Please note that all values here are machine-learned estimates of the indicated method's results, not actual calculations or measurements. Some random noise has been added.

The short answer is that the ML-estimated HSE06 total binding energy (fully separated minus clustered, neutral charge states throughout) for a vacant site bordered by one Si and three C in substitutional positions in diamond-cubic germanium is 0.00 eV.
With the ML-estimated HSE06 functional, the binding energy (neutral defects, positive if bound) for La on Si's site next to S on Si's site in diamond cubic Si (Fd-3m) works out to 2.93 eV.
At the ML-estimated HSE06 level, the E_b for neutral defects (positive means attraction) for a complex of chromium on the tungsten site and a nickel interstitial defect in 2H-tungsten diselenide is 1.5 eV.
With the ML-estimated r²SCAN+rVV10 functional, the relaxed interfacial work of separation for a film of TiN (001) on α-MoB-type MoB (112) with oxygen at an areal density of 13.0 nm^-2 at the interface (remark: this method has passed no lab check, and failed one on pairs that react) works out to 1.8 J m⁻².
Note on a single scandium interstitial held at the Bi2V cluster in diamond cubic Si (Fd-3m): interstitial binding energy (relative to the existing neutral cluster and a distant neutral interstitial, positive if bound) with ML-estimated HSE06 is about 2.20 eV.
The ML-estimated HSE06 data give the pair binding energy for neutral defects (positive if bound) for a pair made of Au at an interstitial site and Ni incorporated on the Sc sublattice in cubic Sc2O3 as 2.3 eV.
For Zr₃Si₂ on Ge (110) with one tellurium atom in place of a host Ge atom at the interface (remark: an idealized interface), ML-estimated r2SCAN gives the interfacial segregation energy as about -2.5 eV.
Estimated film-substrate work of separation (including relaxation, with the impurity remaining on the surface where it is more stable) for a film of Sn (100) on SiC (11-20) (4H type) with 8.4e14 sulfur atoms per square centimetre at the interface (remark: this method failed its lab check) (ML-estimated r²SCAN+rVV10): 0.86 J m⁻².
For the binding energy (> 0 is attractive) for neutral defects for the Sr_Al–N_As pair in zinc-blende AlAs (F-43m), the ML-estimated HSE06 value is 1.56 eV.
The ML-estimated HSE06 functional places the Eb (energy cost of separating the pair) for neutral pair from neutral constituents for F on O's site next to La on Hf's site in HfZrO4 (Pc, an ordered alloy) at 5.3 eV.
For the complex formed when an extra fluorine atom between lattice sites joins a complex of one vacancy and one Si on adjoining lattice sites in diamond-cubic Ge (Fd-3m), the neutral-interstitial binding energy expected from ML-estimated HSE06 is 2.8 eV.
The ML-estimated r2SCAN functional places the minimum segregation energy (interface minus semiconductor interior, at the most favourable site) for an extra vanadium atom between lattice sites located at the Si (111)/VN (rock salt) boundary (remark: an idealized interface) at about -1.9 eV.
